A fitted model's guesses for materials that may not exist.

an ML model of a dielectric-dependent hybrid with spin–orbit coupling gives the β-(InxGa1−x)2O3 (x = 0.125)/β-(InxGa1−x)2O3 (x = 0.25) heterojunction, coherently strained to (−201)-oriented β-Ga2O3 (remark: this method failed a lab check) a VBO (β-In0.25Ga1.75O3 − β-In0.5Ga1.5O3) of -0.19 eV.